# Approximate values from a learned model (not calculations)

[ML-r²SCAN+rVV10] a-Ge₂₀La₅S₂₉Te₄₆ (remark: a learned potential made the glass): mass density = 4.63 g/cc
[ML-DFT-r2SCAN] Ge₁₂W₁₄Zr₇₄ metallic glass (remark: a learned potential made the glass; the modulus is about 15% above a fully relaxed glass's): modulus of elasticity = 89 GPa
[ML-r²SCAN on a learned potential's paths] Ca₄PtO₆ in R-3c, Caᵢ diffusion, ion charge: 3, path: the easiest: E_mig = 0.47 eV
[ML-DD-RSH-CAM] NaSrAs in P4/nmm, antimony dopant on a sodium site (Sb_Na) (remark: further charges may be stable): donor level (1+/0) above Ev = 1.21 eV
[ML-r²SCAN+rVV10 with HSE06 band edges] bcc Mo(100) contact to tetragonal Th₂N₂Te(103) (remark: this method failed a lab check): n-type Schottky barrier = 0.67 eV
[ML-DFT-r2SCAN] Ti₅TaN₆ in C2/m, (10-1) face: work function = 2.72 eV
[ML-DFT-r2SCAN] Hf₇Zr₈N₆ in P-3m1: bare plasma frequency ωpl = 2.84 eV
[ML-r²SCAN+rVV10] As₄N₃Cl₁₁ in R3: hole mass = 9.5 m₀
[ML-DFT-r2SCAN] amorphous Ti32Si29B25Zr14 oxide (remark: a learned potential made the glass): dielectric constant κ (static) = 9.6
[ML-r²SCAN with HSE06's shift] amorphous Ta51Si27La22 oxide (remark: a learned potential made the glass; this method failed a lab check): predicted Tauc bandgap Eg = 5.03 eV
[ML-r²SCAN+D3] a-Sb₁₇Se₃₀Si₂₄Te₂₉ (remark: a learned potential made the glass): ΔEf = -0.15 eV per atom
[ML-DFT-r2SCAN] PdSi₇O₁₆ in R-3m, (10-14) face: γ_surf = 1.46 J/m^2
[ML-DFT-r2SCAN] ScY₂N₃ in P3m1: formation energy = -1.95 eV per atom
[ML-r²SCAN+rVV10 and HSE06] KCeSiS₄ in P2₁: static dielectric constant ε0 = 9.7
[ML-DFT-HSE06] ZnBe₂Se₃ in Fdd2: predicted VBM–CBM gap = 3.68 eV
[ML-DFT-r2SCAN] B in Al at 900 K: Gibbs free energy of grain boundary segregation = -0.75 eV